{"formula": "copper magnesium gallium sulfide (CuMg₂GaS₄)", "sg": "#121", "xc": "ML-r²SCAN+rVV10", "vibrational free energy (600 K) [meV/atom]": -113}
{"formula": "cesium vanadium oxide (Cs₂VO₃)", "sg": "#63", "xc": "ML-r²SCAN+U", "vibrational free energy (600 K) [meV/atom]": -131}
{"formula": "Mg-Ga compound MgGa₂", "sg": "#194", "xc": "ML-r2SCAN meta-GGA", "vibrational free energy (600 K) [meV/atom]": -170}
{"formula": "calcium pyrotantalate", "sg": "#74", "xc": "ML-r2SCAN meta-GGA", "vibrational free energy (600 K) [meV/atom]": -57}
{"formula": "Y2Cr2Fe5Cu4O15", "sg": "P-3m1", "xc": "ML-r²SCAN+U", "vibrational free energy (600 K) [meV/atom]": -58}
{"formula": "zinc cobalt selenide (ZnCo₂Se₄)", "sg": "#227", "xc": "ML-r2SCAN meta-GGA", "vibrational free energy (600 K) [meV/atom]": -129}
{"formula": "lead platinum oxide (PbPtO₂)", "sg": "#166", "xc": "ML-r²SCAN+U", "vibrational free energy (600 K) [meV/atom]": -116}
{"formula": "Ra2NbVO6", "sg": "I4/mmm", "xc": "ML-r²SCAN+U", "vibrational free energy (600 K) [meV/atom]": -75}
{"formula": "barium chromium tin oxide (BaCr₂SnO₆)", "sg": "#146", "xc": "ML-r²SCAN+U", "vibrational free energy (600 K) [meV/atom]": -42}
{"formula": "KTb(SO₄)₂", "sg": "#2", "xc": "ML-r2SCAN meta-GGA", "vibrational free energy (600 K) [meV/atom]": -22}
{"formula": "BaCrP₂O₇", "sg": "#2", "xc": "ML-r²SCAN+U", "vibrational free energy (600 K) [meV/atom]": -22}
{"formula": "ordered CuIn₀.₅Al₀.₅Se₂", "sg": "#121", "xc": "ML-r2SCAN meta-GGA", "vibrational free energy (600 K) [meV/atom]": -174}
{"formula": "SrCa₂LaAgO₇", "sg": "#1", "xc": "ML-r2SCAN meta-GGA", "vibrational free energy (600 K) [meV/atom]": -80}
{"formula": "strontium platinum nitride (Sr₂PtN₂)", "sg": "#139", "xc": "ML-r2SCAN meta-GGA", "vibrational free energy (600 K) [meV/atom]": -126}
{"formula": "strontium aluminum hydride (SrAlH₅)", "sg": "#62", "xc": "ML-r2SCAN meta-GGA", "vibrational free energy (600 K) [meV/atom]": 77}
{"formula": "zinc manganese bismuth sulfide (ZnMnBiS₄)", "sg": "#74", "xc": "ML-r2SCAN meta-GGA", "vibrational free energy (600 K) [meV/atom]": -155}